Estimated by a model fitted to DFT

Calculations on a Na_i interstitial beside gallium in place of one tin atom in alpha-SnO (P4/nmm) with surrogate HSE06 yield a binding energy (Fermi level at the conduction band's bottom) of 0.42 eV. With ML-HSE06, we obtain for the first-neighbour pair formed by the Cr interstitial and interstitial Na in SiGe, ordered as zinc blende (the real alloy is random) a neutral binding energy of 0.34 eV. Calculations on carbon in place of one indium atom next to an iron atom at an interstitial site in c-In2O3 with estimated HSE06 (remark: shallow levels aren't counted) yield a +2/+1 charge-state transition energy above the VBM of 2.16 eV. Calculations on P occupying one O site adjacent to a single C atom replacing O in Cu2O (Pn-3m) with surrogate HSE06 yield a pair binding energy for a Fermi level at the valence band's top of 1.59 eV. With estimated HSE06, we obtain for the nearest-neighbour pair of the As-on-Si substitution and the O-on-Si substitution in α-quartz SiO2 a neutral-state association energy of 1.53 eV. Calculations on the 1NN complex of the N-on-Sb substitution with the Te-on-Sb substitution in zinc-blende GaSb with ML-HSE06 yield a binding energy with the Fermi level at mid-gap of 0.08 eV. With ML-estimated HSE06, we obtain for scandium replacing a lanthanum atom paired with a zinc atom occupying a lanthanum site in hexagonal La2O3 a fixed-charge binding energy (q = -1) of 0.24 eV. Calculations on the nearest-neighbour configuration of a single Sr atom replacing In and a vacancy on the Ga sublattice in CuAu-I ordered InGaAs2 (P-4m2) (an ordered alloy) with estimated HSE06 yield a neutral-state association energy of 0.55 eV. With ML-estimated r2SCAN, we obtain for vacancy-assisted Ni on Ge sites (with V_Ge), q = +1 in germanium an activation energy for migration of 0.95 eV. Calculations on the first-neighbour pair formed by substitutional Al on the Hf site and the Cu_i defect in monoclinic HfO2 (P21/c) with estimated HSE06 yield a binding energy of the +2 complex of 1.5 eV. With ML-predicted HSE06, we obtain for the F_O-Fe_Mg complex in MgO (Fm-3m) a neutral binding energy of 1.39 eV. With ML-HSE06, we obtain for As substituting for O with a vacant O site as its nearest neighbour in cubic Sc2O3 (remark: shallow levels aren't counted) a depth of the +7/+5 level below the CBM of 4.84 eV. With estimated r2SCAN, we obtain for diffusing Hf interstitials [+2] in CaF2 (Fm-3m) (fluorite-type) an activation energy for migration of 2.13 eV. With ML-estimated HSE06, we obtain for the Cu_Ti-V_Ti complex in rutile TiO2 a defect-pair binding energy for Cu_Ti(-1) + v_Ti(0) → Cu_Ti–v_Ti(-1) of 0.65 eV. With ML-estimated HSE06, we obtain for the As_O-Be_Al pair in corundum (Al2O3) a binding energy of the +1 complex of 2.19 eV. With surrogate HSE06, we obtain for the 1NN complex of a single S atom replacing C with one Cu atom in an interstitial position in diamond an energy lowering upon pairing, S_C(+2) + Cu_i(+1) → S_C–Cu_i(+3) of -2.4 eV. Calculations on a C atom occupying an O site next to La at a Si site in zircon, ZrSiO4 with surrogate HSE06 (remark: shallow levels aren't counted) yield a ε(-1/-3) referenced to the valence band edge of 4.68 eV. With ML-HSE06, we obtain for substitutional K on the B site in the first coordination shell of Br occupying one N site in bulk hexagonal BN (remark: shallow levels aren't counted) a (0/-1) level measured from the valence band maximum of 4.05 eV. Calculations on an extra Fe atom between lattice sites in the first coordination shell of one O atom in an interstitial position in zinc-blende CdTe with surrogate HSE06 yield a charge-conserving binding energy for Fe_i(+1) + O_i(0) → Fe_i–O_i(+1) of 0.27 eV. With ML-HSE06, we obtain for Mn at an interstitial site immediately neighbouring the Si-on-Sn substitution in rutile SnO2 (P42/mnm) (remark: shallow levels aren't counted) a transition level below conduction band (+4/+3) of 2.26 eV. With ML-estimated HSE06, we obtain for interstitial Cu next to interstitial Ni in zinc-blende GaAs a binding energy (positive if they attract) (between neutral defects) of 0.25 eV. Calculations on one B atom in place of a host C atom as a nearest neighbour of Ga substituting for C in beta-SiC with ML-HSE06 (remark: shallow levels aren't counted) yield a transition level above valence band (+1/0) of 0.58 eV. Calculations on a complex of C in place of one N atom and a Mn atom at an interstitial site in wurtzite AlN with ML-estimated HSE06 yield an energy lowering upon pairing, C_N(+1) + Mn_i(+2) → C_N–Mn_i(+3) of 2.3 eV. With estimated HSE06, we obtain for one Nb atom in place of a host Al atom with one Nb atom in place of a host Al atom as its nearest neighbour in rhombohedral LaAlO3 (R-3c) a binding energy at E_F = the conduction band's bottom of 0.51 eV.